Within ML-r2SCAN+rVV10 with HSE06 band edges, a TbTe(100) (Fm3̄m)/YOF(0001) (R3̄m) Schottky contact (remark: this method failed a lab check; 4f levels left out) is found to have an n-type barrier height of 1.31 eV.

Within ML-r2SCAN+rVV10 with HSE06 band edges, a HfRu(110) (Pm3̄m)/BeS(110) (F4̄3m) Schottky contact (remark: this method failed a lab check) is found to have an n-type barrier height of 1.18 eV.

a Pd₃S(001) (Cmcm)/NaBr(100) (Fm3̄m) Schottky contact was studied in ML-r2SCAN+rVV10 with HSE06 band edges (remark: this method failed a lab check), where its n-type barrier height equals 2.14 eV.

Within ML-r2SCAN+rVV10 with HSE06 band edges, a Pt₂Si(112) (I4/mmm)/Cu₂SiSe₃(010) (Cc) Schottky contact (remark: this method failed a lab check) is found to have an n-type barrier height of 0.73 eV.

an YGe₃(001) (Cmcm)/BiVO₄(001) (Pbcn) Schottky contact was studied in ML-r2SCAN+rVV10 with HSE06 band edges (remark: this method failed a lab check), where its n-type barrier height equals 0.33 eV.

Within ML-r2SCAN+rVV10 with HSE06 band edges, a LaCu₂(101̄1) (P6/mmm)/La₂Hf₂O₇(110) (Fd3̄m) Schottky contact (remark: this method failed a lab check) is found to have an n-type barrier height of 1.52 eV.

a La₂BiO₂(101) (I4/mmm)/YNiBi(100) (F4̄3m) Schottky contact was studied in ML-r2SCAN+rVV10 with HSE06 band edges (remark: this method failed a lab check), where its n-type barrier height equals 0.26 eV.

Within ML-r2SCAN+rVV10 with HSE06 band edges, an YGe(010) (Cmcm)/WO₃(001) (P4/nmm) Schottky contact (remark: this method failed a lab check) is found to have an n-type barrier height of -0.85 eV.

Within ML-r2SCAN+rVV10 with HSE06 band edges, Pm-3m NbIr3(100) on P-3c1 Mg4Nb2O9(0001), fit 2 (remark: this method failed a lab check) is found to have an n-type barrier height of 0.88 eV.

Pmmn Cu3Sn(100) on C2/c LiTa3O8(110) was studied in ML-r2SCAN+rVV10 with HSE06 band edges (remark: this method failed a lab check), where its n-type barrier height equals 0.54 eV.

a NbIr(101) (P4/mmm)/BAs(110) (F4̄3m) Schottky contact was studied in ML-r2SCAN+rVV10 with HSE06 band edges (remark: this method failed a lab check), where its n-type barrier height equals 1.30 eV.

a TiRe(110) (Pm3̄m)/AgInSe₂(101) (I4̄2d) Schottky contact was studied in ML-r2SCAN+rVV10 with HSE06 band edges (remark: this method failed a lab check), where its n-type barrier height equals -0.12 eV.

a TaC(100) (Fm3̄m)/RbCl(110) (Fm3̄m) Schottky contact, fit 3 was studied in ML-r2SCAN+rVV10 with HSE06 band edges (remark: this method failed a lab check), where its n-type barrier height equals 1.81 eV.

Fm-3m TiN(100) on Fm-3m BaS(100), fit 2 was studied in ML-r2SCAN+rVV10 with HSE06 band edges (remark: this method failed a lab check), where its n-type barrier height equals 0.41 eV.

an YSi₂(103) (I4₁/amd)/InP(111)B (F4̄3m) Schottky contact, fit 2 was studied in ML-r2SCAN+rVV10 with HSE06 band edges (remark: this method failed a lab check), where its n-type barrier height equals 0.56 eV.

Within ML-r2SCAN+rVV10 with HSE06 band edges, a Nb₅B₆(010) (Cmmm)/RbIO₃(112̄0) (R3m) Schottky contact, fit 2 (remark: this method failed a lab check) is found to have an n-type barrier height of 1.34 eV.

a Ni₃Sn₄(001) (C2/m)/Y₂SiO₅(111̄) (C2/c) Schottky contact was studied in ML-r2SCAN+rVV10 with HSE06 band edges (remark: this method failed a lab check), where its n-type barrier height equals 2.51 eV.

a SiTe₂(101̄0) (P3̄m1)/LaCuOSe(100) (P4/nmm) Schottky contact was studied in ML-r2SCAN+rVV10 with HSE06 band edges (remark: this method failed a lab check), where its n-type barrier height equals 2.20 eV.

Within ML-r2SCAN+rVV10 with HSE06 band edges, a Ni₂Si(101) (Pnma)/AgSbF₆(110) (Ia3̄) Schottky contact (remark: this method failed a lab check) is found to have an n-type barrier height of 1.11 eV.

I4/mcm Fe2B(101) on F-43m InP(110) was studied in ML-r2SCAN+rVV10 with HSE06 band edges (remark: this method failed a lab check), where its n-type barrier height equals 0.34 eV.

Within ML-r2SCAN+rVV10 with HSE06 band edges, P63/mmc Zr3Al3C5(0001) on R-3c NdAlO3(10-11) (remark: this method failed a lab check; 4f levels left out) is found to have an n-type barrier height of 1.24 eV.

a TmAu(110) (Pm3̄m)/GeSe(100) (Pnma) Schottky contact was studied in ML-r2SCAN+rVV10 with HSE06 band edges (remark: this method failed a lab check; 4f levels left out), where its n-type barrier height equals 0.41 eV.

a SiTe₂(0001) (P3̄m1)/SiSe₂(100) (Ibam) Schottky contact was studied in ML-r2SCAN+rVV10 with HSE06 band edges (remark: this method failed a lab check), where its n-type barrier height equals 1.28 eV.

Within ML-r2SCAN+rVV10 with HSE06 band edges, I41md NbAs(001) on F-43m AlAs(110) (remark: this method failed a lab check) is found to have an n-type barrier height of 0.98 eV.

Within ML-r2SCAN+rVV10 with HSE06 band edges, P4/mmm Ba2Nb5O9(001) on P3121 GaAsO4(01-12) (remark: this method failed a lab check) is found to have an n-type barrier height of 0.89 eV.

Within ML-r2SCAN+rVV10 with HSE06 band edges, a Mo₂C(010) (Pbcn)/As₂Te₃(100) (C2/m) Schottky contact (remark: this method failed a lab check) is found to have an n-type barrier height of 0.27 eV.

a ScPt(111) (Pm3̄m)/Ba₃Nb₂O₈(011̄2) (R3̄m) Schottky contact was studied in ML-r2SCAN+rVV10 with HSE06 band edges (remark: this method failed a lab check), where its n-type barrier height equals 1.53 eV.

a Pb(100) (Fm3̄m)/LaCuO₂(011̄2) (R3̄m) Schottky contact was studied in ML-r2SCAN+rVV10 with HSE06 band edges (remark: this method failed a lab check), where its n-type barrier height equals 1.51 eV.

a Ti₅Si₄(001) (P4₁2₁2)/Pr₂O₂Se(011̄1) (P3̄m1) Schottky contact was studied in ML-r2SCAN+rVV10 with HSE06 band edges (remark: this method failed a lab check; 4f levels left out), where its n-type barrier height equals 0.85 eV.

Within ML-r2SCAN+rVV10 with HSE06 band edges, a TaRu(110) (P4/mmm)/GeO₂(100) (P4₂/mnm) Schottky contact (remark: this method failed a lab check) is found to have an n-type barrier height of -0.04 eV.

a Be(0001) (P6₃/mmc)/BaSb₂O₆(101̄1) (P3̄1m) Schottky contact was studied in ML-r2SCAN+rVV10 with HSE06 band edges (remark: this method failed a lab check), where its n-type barrier height equals 0.56 eV.

a VB₂(101̄1) (P6/mmm)/GaAs(111)B (F4̄3m) Schottky contact was studied in ML-r2SCAN+rVV10 with HSE06 band edges (remark: this method failed a lab check), where its n-type barrier height equals 0.81 eV.